Calculated results with some random noise added

[approximate hybrid DFT (HSE06)] α-quartz SiO2 in P3221, Al on Si's site next to Sn on Si's site: binding energy of the complex (isolated defects minus complex) for neutral pair from neutral constituents = 0.18 eV
[approximate hybrid DFT (HSE06)] monoclinic hafnium oxide, defect pair of nitrogen replacing oxygen and a copper interstitial (remark: the host may rearrange around N_O–Cu_i(+6); N_O–Cu_i(+6) may not be converged): binding energy of the complex (isolated defects minus complex) for N_O^4+ + Cu_i^2+ ⇌ (N_O–Cu_i)^6+ = -1.71 eV
[approximate hybrid DFT (HSE06)] InGaZnO4 in P2/m, Si on Ga's site next to a vacancy of In, an ordered alloy (remark: Si_Ga–v_In(+1) can rearrange into a lower defect; the host may rearrange around Si_Ga–v_In(+1); Si_Ga–v_In can rearrange into a lower defect; the host may rearrange around v_In(0)): binding energy of the complex (isolated defects minus complex) for Si_Ga^+ + V_In^0 ⇌ (Si_Ga–V_In)^+ = 0.04 eV
[approximate hybrid DFT (HSE06)] zinc-blende Si0.5Ge0.5, defect pair of boron replacing silicon and an oxygen interstitial, an ordered alloy (remark: B_Si(-1) can rearrange into a lower defect): binding energy of the complex (isolated defects minus complex) for EF at midgap = 0.59 eV
[approximate hybrid DFT (HSE06)] 2H-tungsten diselenide, defect pair of niobium replacing tungsten and oxygen replacing selenium: binding energy of the complex (isolated defects minus complex) for EF at the CBM = -0.03 eV
[approximate hybrid DFT (HSE06)] corundum (alumina), defect pair of lanthanum replacing aluminum and magnesium replacing aluminum: binding energy of the complex (isolated defects minus complex) for La_Al^2+ + Mg_Al^0 ⇌ (La_Al–Mg_Al)^2+ = 0.51 eV
[approximate hybrid DFT (HSE06)] zinc telluride, defect pair of aluminum replacing zinc and a vacancy on the tellurium sublattice (remark: Al_Zn–v_Te can rearrange into a lower defect; v_Te can rearrange into a lower defect): binding energy of the complex (isolated defects minus complex) for Al_Zn^+ + V_Te^0 ⇌ (Al_Zn–V_Te)^+ = 0.46 eV
[approximate hybrid DFT (HSE06)] beta-gallium oxide, defect pair of carbon replacing oxygen and nitrogen replacing oxygen: binding energy of the complex (isolated defects minus complex) for C_O^0 + N_O^- ⇌ (C_O–N_O)^- = 1.73 eV
[approximate hybrid DFT (HSE06)] monoclinic ordered Hf0.5Zr0.5O2 in Pc, defect pair of carbon replacing oxygen and lanthanum replacing zirconium, an ordered alloy: binding energy of the complex (isolated defects minus complex) for C_O^0 + La_Zr^- ⇌ (C_O–La_Zr)^- = 0.74 eV
[approximate hybrid DFT (HSE06)] gallium nitride, defect pair of lithium replacing gallium and phosphorus replacing nitrogen (remark: Li_Ga–P_N can rearrange into a lower defect): binding energy of the complex (isolated defects minus complex) for EF at midgap = 0.45 eV
[approximate hybrid DFT (HSE06)] gallium arsenide, defect pair of indium replacing gallium and sulfur replacing arsenic: binding energy of the complex (isolated defects minus complex) for EF at the VBM = 0.32 eV
[approximate hybrid DFT (HSE06)] 4H-SiC in P63mc, Ti on Si's site next to interstitial C: binding energy of the complex (isolated defects minus complex) for Ti_Si^0 + C_i^0 ⇌ (Ti_Si–C_i)^0 = 1.47 eV
[approximate hybrid DFT (HSE06)] zinc-blende GaP in F-43m, Si on Ga's site next to Zn on Ga's site: binding energy of the complex (isolated defects minus complex) for neutral pair from neutral constituents = 2.84 eV
[approximate hybrid DFT (HSE06)] silicon, aluminum-vacancy complex: binding energy of the complex (isolated defects minus complex) for neutral pair from neutral constituents = 1.52 eV
[approximate hybrid DFT (HSE06)] monoclinic ZrO2 in P21/c, Hf on Zr's site next to Mg on Zr's site (remark: the host may rearrange around Hf_Zr–Mg_Zr(+1); the host may rearrange around Mg_Zr(+1)): binding energy of the complex (isolated defects minus complex) for Hf_Zr^0 + Mg_Zr^+ ⇌ (Hf_Zr–Mg_Zr)^+ = -0.34 eV
[approximate hybrid DFT (HSE06)] rutile germanium dioxide, defect pair of fluorine replacing oxygen and a vacancy on the oxygen sublattice: binding energy of the complex (isolated defects minus complex) for F_O^+ + V_O^0 + e⁻ ⇌ (F_O–V_O)^0 = 0.34 eV
[approximate hybrid DFT (HSE06)] β-silicon nitride, defect pair of aluminum replacing silicon and a hydrogen interstitial: binding energy of the complex (isolated defects minus complex) for EF at the CBM = -0.58 eV
[approximate hybrid DFT (HSE06)] zinc oxide, defect pair of indium replacing zinc and a vacancy on the zinc sublattice: binding energy of the complex (isolated defects minus complex) for neutral pair from neutral constituents = 2.53 eV
[approximate hybrid DFT (HSE06)] rhombohedral LaAlO3 in R-3c, F on O's site next to a vacancy of Al: binding energy of the complex (isolated defects minus complex) for EF at the CBM = 1.1 eV
[approximate hybrid DFT (HSE06)] hexagonal lanthanum oxide, defect pair of an oxygen self-interstitial and an oxygen self-interstitial: binding energy of the complex (isolated defects minus complex) for O_i^2- + O_i^2- ⇌ (O_i–O_i)^4- = 0.76 eV
[approximate hybrid DFT (HSE06)] bixbyite In2O3 in Ia-3, Mo on In's site next to N on O's site: binding energy of the complex (isolated defects minus complex) for Mo_In^2+ + N_O^0 ⇌ (Mo_In–N_O)^2+ = 2.35 eV
[approximate hybrid DFT (HSE06)] fluorite calcium fluoride, defect pair of sodium replacing calcium and a vacancy on the calcium sublattice (remark: Na_Ca–v_Ca(-3) may not be converged): binding energy of the complex (isolated defects minus complex) for Na_Ca^- + V_Ca^2- ⇌ (Na_Ca–V_Ca)^3- = -1.12 eV
[approximate hybrid DFT (HSE06)] wurtzite AlN in P63mc, Ca on Al's site next to Y on Al's site: binding energy of the complex (isolated defects minus complex) for EF at midgap = -0.1 eV
[approximate hybrid DFT (HSE06)] cubic scandium oxide, defect pair of aluminum replacing scandium and zirconium replacing scandium: binding energy of the complex (isolated defects minus complex) for Al_Sc^0 + Zr_Sc^+ ⇌ (Al_Sc–Zr_Sc)^+ = -0.37 eV
[approximate hybrid DFT (HSE06)] germanium, defect pair of gallium at a substitutional site and tin at a substitutional site: binding energy of the complex (isolated defects minus complex) for Ga_Ge^- + Sn_Ge^0 ⇌ (Ga_Ge–Sn_Ge)^- = -0.15 eV